# Estimates from a network trained on simulations (not simulated directly)

- La2O3 [C2/m], interstitial O: ML-r2SCAN with HSE06 band edges (remark: further charges may be stable) E(+/0) - E_VBM 0.61 eV
- Zr3Ni3As4 [I-43d], C on As's site: ML-hybrid DFT (HSE06) (remark: further charges may be stable) E(+/0) - E_VBM 0.29 eV
- YInO3 [P63cm], F on O's site: ML-r2SCAN with HSE06 band edges (remark: further charges may be stable) E(+/0) - E_VBM 3.49 eV
- Mg3(BO3)2 [Pnnm], Te on O's site: ML-hybrid DFT (HSE06) (remark: further charges may be stable) E(+/0) - E_VBM 2.04 eV
- CdGeP2 (cadmium germanium phosphide) [#122], antisite P on the Cd sublattice: ML-DD-RSH-CAM (remark: further charges may be stable) E(+/0) - E_VBM 0.93 eV
- B2CS [#26], Be at the B position: ML-hybrid DFT (HSE06) (remark: further charges may be stable) E(+/0) - E_VBM 0.01 eV
- CuGaSe2 (copper gallium diselenide) [#122], Mg at the Ga position: ML-hybrid DFT (HSE06) (remark: further charges may be stable) E(+/0) - E_VBM 0.01 eV
- CaAuGaO4 [Pnna], O vacancy: ML-r2SCAN with HSE06 band edges (remark: further charges may be stable) E(+/0) - E_VBM 1.36 eV